The numbers that follow are not calculations or measurements: all are machine-learned estimates of what the specified method would give. Some random noise has been added.

For one S atom in place of a host Ge atom and F substituting for Si on neighbouring sites in SiGe, ordered as zinc blende (the real alloy is random), the pair binding strength (energy by which the neutral pair lies below its separate neutral constituents) at the estimated HSE06 level of theory is 2.2 eV.
Estimated r2SCAN predicts the segregation energy per atom (most stable interface position minus a position inside the semiconductor) for a single H interstitial sitting between the TiSi2 (C54) film and the SiGe(110) surface (remark: an idealized interface) to be -1.5 eV.
Entry for the F_i defect where NiSi2 (fluorite type) meets SiGe(110) (remark: an idealized interface): estimated r2SCAN interfacial segregation energy (energy at the preferred interface site, taking the semiconductor interior as zero) = 0.0 eV.
The estimated HSE06 prediction for the defect binding energy (pair and separate parts all uncharged, positive means bound) of one F atom in place of a host O atom and Au on the Hf sublattice side by side in monoclinic HfO2 is 5.29 eV.
When α-MoB-type WB(112) covered first with an amount of Cl equivalent to 3/4 ML and then with RuAl(110) (remark: not checked against measurements) is treated with estimated r2SCAN, the work of separation after relaxation is about 0.87 J/m2.
For one Zn atom in an interstitial position held at the vacancy-centred Al2V cluster in silicon (remark: all defects neutral), estimated HSE06 gives the incremental interstitial binding energy as about 3.4 eV.
The estimated HSE06 data give the total association energy (energy released when the vacancy and all dopants come together, all species neutral) for a cluster of one Sn and two As substituted next to a vacancy in Ge as 3.6 eV.
